# Output of a DFT surrogate (not first-principles results)

We ran ML-r2SCAN on the zinc rhodium boride Zn₃Rh₃B (space group No. 65) and found that its ΔH_f is -0.42 eV per atom. When the zirconium indium nitride Zr₃InN (space group No. 221) is calculated with ML-r2SCAN, the bulk modulus B is 147 GPa.